* Y2BeSi3 (#191): ML-r2SCAN compression modulus 101 GPa